ML-r²SCAN with HSE06 band edges gives LaPt5 on Si(001) (remark: this method failed a lab check) a barrier height Φ$_{Bn}$ of 0.62 eV.
ML-r²SCAN with HSE06 band edges gives diamond(110) with an AuCu overlayer (remark: this method failed a lab check) a barrier height Φ$_{Bn}$ of 3.93 eV.
ML-r²SCAN with HSE06 band edges gives β-Ga$_2$O$_3$(100) with a ZrSi overlayer (remark: this method failed a lab check) a barrier height Φ$_{Bn}$ of 0.13 eV.
ML-r²SCAN with HSE06 band edges predicts that c-BN(001) with a PtZn overlayer (remark: this method failed a lab check) has a barrier height Φ$_{Bn}$ of 3.39 eV.
ML-r²SCAN with HSE06 band edges predicts that AlGaAs$_2$(001) with a Ti$_2$Cu$_3$ overlayer (remark: this method failed a lab check) has a barrier height Φ$_{Bn}$ of 0.78 eV.
ML-r²SCAN with HSE06 band edges predicts that GaN(0001) with a Sr$_5$Si$_3$ overlayer (remark: this method failed a lab check) has a barrier height Φ$_{Bn}$ of 0.52 eV.
ML-r²SCAN with HSE06 band edges gives ZrW2 on Si(110) (remark: this method failed a lab check) a barrier height Φ$_{Bn}$ of 0.35 eV.
ML-r²SCAN with HSE06 band edges gives Si(001) with a EuSi$_2$ overlayer, with segregated Sb (remark: this method failed a lab check) a barrier height Φ$_{Bn}$ of 0.42 eV.
ML-r²SCAN with HSE06 band edges gives InGaAs$_2$(001) with a ZrRh$_3$ overlayer (remark: this method failed a lab check) a barrier height Φ$_{Bn}$ of -0.04 eV.
ML-r²SCAN with HSE06 band edges gives Si(001) with a Zr$_3$Ir overlayer, with segregated Sn (remark: this method failed a lab check) a barrier height Φ$_{Bn}$ of 0.26 eV.
ML-r²SCAN with HSE06 band edges predicts that Ca2In on Si(110) (remark: this method failed a lab check) has a barrier height Φ$_{Bn}$ of 0.49 eV.
ML-r²SCAN with HSE06 band edges gives GdSi on 3C-SiC(110) (remark: this method failed a lab check; 4f levels left out) a barrier height Φ$_{Bn}$ of 0.60 eV.